| formula | method | remark | valence band step from the substrate to the film [eV] |
|---|---|---|---|
| I4/mmm Bi2O2Se(103) on Fm-3m Hg2PtCl6(111) | ML-r2SCAN+rVV10 with HSE06 band edges | - | 1.46 |
| AlAs(100) (F-43m)/Rb2PtS2(001) (Immm) | ML-r2SCAN+rVV10 with HSE06 band edges | - | -0.78 |
| BaTiO3(210) (P4mm)/Mg3P2(110) (Ia-3) | ML-r2SCAN+rVV10 with HSE06 band edges | - | -2.43 |
| Gd3NbO7(111) (Cmcm)/InAs(110) (F-43m) | ML-r2SCAN+rVV10 with HSE06 band edges | 4f levels left out | -2.68 |
| LiH(100) (Fm-3m)/AlO2H(100) (Pnma) | ML-r2SCAN+rVV10 with HSE06 band edges | - | 2.89 |
| ZnSb(010) (Pbca)/WS2(0001) (P63/mmc) | ML-r2SCAN+rVV10 with HSE06 band edges | - | 0.73 |
| P3121 AlPO4(0001) on P63/mmc WSe2(0001) | ML-r2SCAN+rVV10 with HSE06 band edges | - | -3.48 |
| Ba2OTe(001) (P4/nmm)/BaTiO3(110) (P4mm) | ML-r2SCAN+rVV10 with HSE06 band edges | - | 2.36 |
| Pnma SrY2O4(100) on Fd-3m Ge(100) | ML-r2SCAN+rVV10 with HSE06 band edges | - | -3.14 |
| R-3m RbLuSe2(10-14) on P63/m LaBr3(10-10) | ML-r2SCAN+rVV10 with HSE06 band edges | - | 2.22 |
| CaIr2P2(10-10) (P3221)/ErNiSb(110) (F-43m) | ML-r2SCAN+rVV10 with HSE06 band edges | 4f levels left out | 0.03 |
| MoS2(0001) (P63/mmc)/RbMnF3(100) (Pm-3m) | ML-r2SCAN+rVV10 with HSE06 band edges | - | 0.71 |